Na<sub>9</sub>Mn<sub>6</sub>S<sub>16</sub>O<sub>8</sub> (space group P-1) | ML-DFT (r2SCAN) | largest atomic moment 3.12 μB
ZnAlCrO<sub>4</sub> (space group Imma) | ML-DFT (r2SCAN) | largest atomic moment 2.42 μB
BaEuHfBiO<sub>6</sub> (space group F-43m) | ML-hybrid DFT (HSE06) | largest atomic moment 6.3 μB
Ba<sub>2</sub>InRuO<sub>6</sub> (space group P2<sub>1</sub>/c) | ML-DFT (r2SCAN) | largest atomic moment 1.60 μB
CoNb<sub>2</sub>Se<sub>4</sub> (space group C2/m) | ML-r²SCAN+rVV10 | largest atomic moment 2.06 μB
K3La5GaFeO12 (space group Cmc21) | ML-DFT (r2SCAN) | largest atomic moment 3.65 μB
ZnCo6Pd6Ru3 (space group Cm) | ML-DFT (r2SCAN) | largest atomic moment 2.19 μB
HfFeO3 (space group Cmcm) | ML-r²SCAN+U | largest atomic moment 3.39 μB